Surrogate-model predictions for possibly hypothetical materials (not calculations)

| crystal | space group | functional | remark | estimated least direct gap [eV] |
|---|---|---|---|---|
| PtLa4O7 | C2/m | ML-r2SCAN+U | - | 1.43 |
| Nd3InO6 | R3 | ML-r2SCAN | 4f levels left out | 4.00 |
| Hf2FeCdO8 | I-4 | ML-HSE06 | - | 1.91 |
| Ag3Y3Sb4 | I-43d | ML-r2SCAN | - | 0.84 |
| KNaPbF6 | P-31c | ML-HSE06 | - | 6.00 |
| SnAuSe2Cl | I4mm | ML-HSE06 | - | 1.16 |
| C14H14N2O3 | P-1 | ML-r2SCAN | - | 2.61 |
| SrLi2Ti2F14 | C2/c | ML-HSE06 | - | 4.95 |
| RuO7N2 | C2/c | ML-HSE06 | - | 2.31 |
| Sc5LuK2Te10 | C2/m | ML-HSE06 | - | 1.56 |
| MoMg4SN4 | I-4 | ML-HSE06 | - | 3.20 |
| nickel stannate | P1 | ML-HSE06 | - | 2.90 |
| WRbSbO6 | Ima2 | ML-r2SCAN | - | 3.60 |
| LaCaAsO4F2 | P-1 | ML-HSE06 | - | 6.73 |
| TiLi2Br2Cl4 | C2/m | ML-r2SCAN+rVV10 | - | 2.01 |
| Co2MnCa2TeO8 | P-3m1 | ML-HSE06 | - | 2.41 |
| BeLu2O4 | Fddd | ML-r2SCAN | - | 4.35 |
| V3FeO9 | C2/c | ML-r2SCAN | - | 2.12 |
| Mg2ZnAs2 | P21/m | ML-HSE06 | - | 1.13 |
| CdNaBr3 | C2/c | ML-HSE06 | - | 4.12 |
| WK3F8 | I-42m | ML-HSE06 | - | 3.51 |
| ZrMnSe3 | P2_1/m | ML-HSE06 | - | 1.05 |
| InCaS2F | P4/nmm | ML-r2SCAN | - | 1.22 |
| SrHgI4 | P1 | ML-HSE06 | - | 2.91 |
| Mg5As2OS | Cmc2_1 | ML-HSE06 | - | 1.90 |
| Cd2ThGe8O20 | I422 | ML-HSE06 | - | 4.55 |
| Zn4Li13N7 | R-3m | ML-r2SCAN | - | 1.08 |
| V3Th2La3N12 | P2_1/c | ML-r2SCAN | - | 1.59 |
| InF3 | C2/m | ML-r2SCAN+rVV10 | - | 5.09 |
| Cs2K2Sr2Ge3Ta2O14F2 | Fmm2 | ML-r2SCAN+rVV10 | - | 4.34 |
| C16H24Br2O8 | P-1 | ML-HSE06 | - | 4.25 |
| Sn2Sr6NH | Fm-3m | ML-r2SCAN | - | 0.44 |